Estimates for ideal, clean interfaces

When cubic CdSe (110) grown on orthorhombic Sc<sub>2</sub>S<sub>3</sub> (001) is calculated with ML-r²SCAN+rVV10, the work of interfacial separation is 0.49 J/m2.
When tetragonal BaNb<sub>7</sub>O<sub>9</sub> (001) grown on cubic RbAu (100) is calculated with ML-r²SCAN+rVV10 (remark: this method failed a lab check: work of separation), the work of interfacial separation is 0.8 J/m2.
When hexagonal Ti<sub>2</sub>AlN (0001) grown on orthorhombic CuSe<sub>2</sub> (001) is calculated with ML-r²SCAN+rVV10, the work of interfacial separation is 4.24 J/m2.
When R-3m RbDyO2(0001) on Fm-3m Rb2PtCl6(111) is calculated with ML-r²SCAN+rVV10, the work of interfacial separation is 0.47 J/m2.
When orthorhombic NiB (110) grown on tetragonal Ba<sub>2</sub>Nb<sub>5</sub>O<sub>9</sub> (001) is calculated with ML-r²SCAN+rVV10, the work of interfacial separation is 1.7 J/m2.
When AgMg (110)/Ti<sub>2</sub>N (111) is calculated with ML-r²SCAN+rVV10 (remark: this method has passed no lab check, and failed one on pairs that react), the work of separation (WoS) is 2.14 J/m2.
We ran ML-r²SCAN+rVV10 on monoclinic MoO<sub>2</sub> (010) grown on rhombohedral IrF<sub>3</sub> (0001) (remark: this method failed a lab check: work of separation) and found that its work of interfacial separation is 1.5 J/m2.
We ran ML-r²SCAN+rVV10 on cubic ThGe (100) grown on hexagonal Ti (0001) and found that its work of interfacial separation is 2.91 J/m2.
We ran ML-r²SCAN+rVV10 on cubic TbMg (110) grown on orthorhombic Cr<sub>3</sub>C<sub>2</sub> (001) and found that its work of interfacial separation is 3.32 J/m2.
When cubic K (100) grown on cubic Fe<sub>3</sub>O<sub>4</sub> (100) is calculated with ML-r²SCAN+rVV10, the work of interfacial separation is 1.12 J/m2.
When hexagonal Ni<sub>3</sub>N (10-11) grown on trigonal Tm<sub>2</sub>O<sub>2</sub>S (0001) is calculated with ML-r²SCAN+rVV10 (remark: this method failed a lab check: work of separation), the work of interfacial separation is 1.96 J/m2.
When Pnma SrCaGe(001) on P63/mmc MoS2(0001) is calculated with ML-r²SCAN+rVV10, the work of interfacial separation is 0.77 J/m2.